Calculated results with some random noise added

Task: estimate the approximate HSE06 result for the Ca_Hf-W_Hf pair in monoclinic HfO2 [P21/c].
Answer: reaction energy gain for Ca_Hf(-2) + W_Hf(+1) → Ca_Hf–W_Hf(-1) 0.74 eV